Estimates, from a fitted model

Columns: ML-estimated thermal conductivity [W/(m K)]; ML-estimated volume per atom [Å^3]; ML-estimated heat of formation [eV/atom]
Ga2Ge2O7 is 7.9 11.8 -2.07
P0.18Sb0.82OF3 is 1.4 14.3 -2.26
LaCo4Al12 is 13 15.5 -0.43
Al2WO6 is 11 9.7 -2.85
SrAs2O6 [#4] is 6.2 12.6 -2.05
Tm2Co12P7 is 3.3 12.1 -0.79
Na3FeV2O8 is 2.5 12.7 -2.25
Rb3Bi2I6Cl3 [#164] is 0.24 41 -1.15
HgS0.02O0.98 is 2.2 16.2 -0.49
Sr(GaS2)2 is 2.1 24 -1.39
Rb0.95K0.05Cl is 2.0 36 -2.25
Mn2Fe3Ag3Te8 is 1.4 27 -0.23
Ti1.007S1.8Se0.2 is 3.1 19.4 -1.42
SCl4 is 1.3 28 -0.30
PrTm3O6 is 3.2 14.6 -3.89
Ag3Bi3S4O6 is 1.0 16.9 -0.79